Machine-learning estimates, not calculations

CuZn(110) in contact with RuB₂(210) was studied in ML-predicted r2SCAN+rVV10 (remark: this method has passed no lab check, and failed one on pairs that react), where its ideal work of separation equals 2.9 J m⁻². P6/mmm YCo5(10-10) on P4/nmm HfSiS(001) was studied in ML-predicted r2SCAN+rVV10, where its ideal work of separation equals 1.8 J m⁻². Au(111) in contact with LaAlO₃(101̄0) was studied in ML-predicted r2SCAN+rVV10 (remark: this method failed a lab check: a work of adhesion's change between two substrates), where its ideal work of separation equals 0.7 J m⁻². a film of B2 HoMg(100) on cubic SrPd₂(100) was studied in ML-predicted r2SCAN+rVV10, where its ideal work of separation equals 2.9 J m⁻². Within ML-predicted r2SCAN+rVV10, a film of TaN(101̄0) (P6̄2m) on cubic C(111) (remark: this method failed a lab check: work of separation) is found to have an ideal work of separation of 5 J m⁻².